Throughout this document, values are a machine-learned model's estimates of what the named functional would produce, not calculations or measurements. Some random noise has been added.

Next is Se on a host lattice site at the boundary between Si(001) and a film of HfN (rock salt) (remark: an idealized interface), where ML-predicted r²SCAN puts the best-site segregation energy at about -0.8 eV.
The ML-predicted HSE result for the pairing energy (isolated defects minus complex) for neutral defects of Bi on O's site next to Cr on Hf's site in monoclinic HfO2 (P21/c) is 3.3 eV.
For the Bi–Mg complex (Bi(P)–Mg(In)) in ZB indium(III) phosphide, the ML-predicted HSE binding energy of the complex (neutral pair from neutral constituents, positive means attraction) is about 0.7 eV.
ML-predicted r²SCAN relaxed adhesion energy (work per area to split the interface, minimized over which surface keeps the impurity) for Pt(001) deposited over 0.75 ML of P on rutile-type RuO₂(101) (remark: not checked against measurements): about 1.76 J m-2.
Property: interstitial detachment energy (cost of moving the added interstitial far from the cluster, all species neutral); system: an interstitial Zn atom held at a vacancy decorated with one Ge on adjacent substitutional sites in Si; ML-predicted HSE value: 5.62 eV.
With ML-predicted r²SCAN, the energy of segregation (dopant at the optimal interface site minus dopant in the semiconductor) for one Pt atom in an interstitial position placed at the ScB₂ (relaxed from COD 1510831)-on-Si(001) interface (remark: an idealized interface) is -3.1 eV.
The value we adopt for the ML-predicted HSE E_b (positive means attraction) for neutral defects of substitutional sulfur neighboring substitutional tungsten in germanium is 1.57 eV.
For reference, the ML-predicted r²SCAN segregation energy for substitutional Bi at an interface site in the Al₀.₆Hf₀.₄O₁.₇/SiGe(001) stack (remark: an idealized interface; a learned potential made the glass) is -0.59 eV.
Property: relaxed work of adhesion; system: Rh(111) bonded to rock salt-type TiN(001) with O at an areal density of 12.3 nm^-2 in between (remark: not checked against measurements); ML-predicted r²SCAN value: about 1.0 J m-2.
The ML-predicted HSE data give the pairing energy (neutral pair from neutral constituents, energy cost of separating the pair) for the N-Se pair (N(O)–Se(O)) in cubic yttrium sesquioxide as 0.11 eV.
According to ML-predicted HSE, the binding energy (positive if they attract) (between neutral defects) for the boron–ruthenium complex (Bᵢ–Ruᵢ) in zincblende SiGe (compositionally ordered alloy) equals 1.51 eV.
Result for Y on Ge's site next to interstitial B in diamond-cubic Ge (Fd-3m), ML-predicted HSE level, binding energy (positive if they attract) (between neutral defects): about 3.2 eV.
The entry for S on O's site next to Zr on Ge's site in rutile GeO2 (P42/mnm) records the ML-predicted HSE Eb (neutral defects, energy cost of separating the pair) as about 0.35 eV.
With ML-predicted HSE, the interstitial-to-cluster binding energy for interstitial Zn bound to the BiV cluster in diamond cubic Si (Fd-3m) (remark: all defects neutral) is 4.47 eV.
The entry for one S atom in place of a host Ge atom at the buried interface of Pt₂Ge-covered Ge(001) (remark: an idealized interface) records the ML-predicted r²SCAN interface segregation energy (referenced to the dopant inside the semiconductor, negative if the best interface site attracts it) as -2.2 eV.
